| Crystal | Symmetry | System | Method | Remark | Result |
|---|---|---|---|---|---|
| AlNi2Si2 | P-3m1 | (0001) slab | ML-RPBE | - | RPBE adsorption energy of CH3 0.32 eV |
| amorphous B58Al26Ta16 oxide | - | - | ML-r²SCAN+rVV10 | a learned potential made the glass | Young's modulus 58 GPa |
| Rb2Li2ThTe4 | C2/m | (001) surface | ML-r²SCAN+rVV10 | - | ionization potential (IP) 2.83 eV |
| Fe2GaInLi2N2Ni2 | P4/mmm | - | ML-r2SCAN | - | shear modulus 71 GPa |
| Pmna PdP2O6(010) on I4/mmm La2O2Te(103) | - | - | ML-r²SCAN+rVV10 | this method failed a lab check | work of separation 0.92 J m⁻² |
| La2AgAlSe5 (lanthanum silver aluminum selenide) | Cmc21 | (0 1 1) slab | ML-r²SCAN+rVV10 | - | ionization potential (IP) 5.33 eV |
| amorphous Co56Si35In9 oxide | - | - | ML-r2SCAN | a learned potential made the glass | ε(0) 9.0 |
| interface of InP with Al0.3125Ga0.6875As0.75Sb0.25, coherently strained to (110)-oriented GaSb | - | - | ML-HSE06 + spin-orbit coupling | this method failed a lab check | CBM of Al0.3125Ga0.6875As0.75Sb0.25 relative to InP 0.08 eV |